Rough figures, taken from calculations and perturbed at random

[approximate HSE06] α-Al2O3, Mg at an Al site beside C at an O site (remark: C_O–Mg_Al(+5) may not be converged; the host may rearrange around C_O–Mg_Al(+3)): transition level above valence band (+5/+3) = 1.19 eV
[approximate HSE06] 4H-SiC, Sc_Si substitutional defect with Al substituting for Si as its nearest neighbour: binding energy (positive if they attract) (Fermi level at the conduction band's bottom) = -0.78 eV